| formula | symmetry | functional | longitudinal sound velocity [km/s] |
|---|---|---|---|
| Pd7IrF12 | P-1 | ML-DFT-r2SCAN | 3.11 |